Estimates, from a fitted model

# ML-estimated energy gap [electron-volts]; ML-estimated incompressibility [gigapascals]; ML-estimated total thermal conductivity [W/m·K]; ML-estimated melting point [kelvin]; ML-estimated Debye temperature [K]
Al$_{4}$Fe$_{0.9}$Pt$_{0.1}$S$_{7}$ 2.17 58 2.17 1475 380
TlGa$_{0.85}$Sn$_{0.15}$S$_{2}$ 2.54 30 0.58 955 177
Ti2P0.04As1.96O7 (space group P21/c) 2.88 48 2.12 1067 375
Ba$_{3}$Si$_{0.15}$Ge$_{0.85}$O 0.53 43 0.53 1438 206
Mn$_{2}$Fe$_{2}$O$_{7}$ 1.34 190 7.2 1561 591
SrHgSn$_{0.95}$In$_{0.05}$S$_{4}$ 2.61 37 0.66 1151 208
CaW0.1Mo0.9O4 (space group I41/a) 4.38 80 3.52 1724 392
Cs$_{2}$N$_{3}$Br$_{0.9}$F$_{0.1}$ 5.02 17 0.74 695 149
Pr2CdSe4 1.77 60 1.30 1608 199
Y$_{2.82}$Er$_{0.18}$GaSe$_{6}$ 2.01 62 1.09 1499 247
EuV2BiO1.6S6.4 0.85 50 1.09 1121 231
BiSCl$_{0.08}$I$_{0.92}$ 1.58 24 0.68 816 139
SrCdSi$_{0.36}$Ge$_{0.64}$S$_{4}$ (space group Ama2, no. 40) 3.33 44 0.96 1296 263
Lu$_{0.24}$Pr$_{0.76}$VO$_{4}$ 3.34 120 5.3 1936 388
Ba$_{3}$Mn$_{2}$V$_{3}$O$_{13}$ 1.91 70 1.88 1545 340
MoS$_{1.55}$Se$_{0.45}$ 1.83 54 42.2 1519 300